ML estimates for known or invented materials (not calculations)

| formula | space group | case | functional | lattice thermal diffusivity [mm²/s] |
|---|---|---|---|---|
| monoclinic NaSiTaO$_5$ | No. 14 | at T = 300 K | ML-DFT-r2SCAN | 1.23 |
| tetragonal ErCaAsO | No. 129 | at T = 300 K | ML-DFT-r2SCAN | 3.18 |